Properties predicted by machine learning for possibly hypothetical materials (not first-principles results).

MoTmO4Cl (001) (space group C2/m) was studied in an ML model of the study of adsorption in HSE06+D4 (starting from r2SCAN's structures), where its HSE06-D4 adsorption energy of CO equals -0.48 eV.